Estimates from a network trained on simulations for possibly hypothetical materials (not calculations).

compound  space group  system  functional  remark  result
ZrGeBr6  R3  -  ML-HSE  -  estimated band gap Eg 3.18 eV
CsZn2F6  P-31m  -  ML-r²SCAN  -  K0 39.8 GPa
ZnScO(BO3)  Pnma  for T = 300 K  ML-r²SCAN  -  monoisotopic lattice thermal conductivity 3.5 W/m-K
BaAg2MnS4  Pmm2  -  ML-r²SCAN  -  estimated band gap Eg 0.00 eV
HfScCo2  Fm-3m  -  ML-r2SCAN+rVV10  -  estimated band gap Eg 0.00 eV
amorphous Hf49Ta40Co11 oxide  -  -  ML-r2SCAN+rVV10  a learned potential made the glass  mass per unit volume 8.48 g cm⁻³
glassy La–Al–Ta–O (16.4 at.% La, 10.9 at.% Al, 9.1 at.% Ta and 63.6 at.% O)  -  -  an ML model of a learned potential  -  density (d) 6.04 g cm⁻³
TaNbOs6  P-6m2  (11-21) surface  ML-r²SCAN  -  workfunction 4.82 eV
Ra2Zr7O16 (11-23) surface  R-3  -  ML-r2SCAN+rVV10  -  VBM depth below vacuum 6.16 eV
C28H22K2Cl2O8  P-1  -  ML-r2SCAN+rVV10  -  G-modulus 6.1 GPa
HfTe2/BiOCl monolayer junction  -  -  ML-r2SCAN+rVV10 with HSE06 band edges  this method failed a lab check  electron Schottky barrier 0.19 eV
CaYIO6 (0001) surface  P-31c  -  ML-r²SCAN  -  VBM depth below vacuum 6.06 eV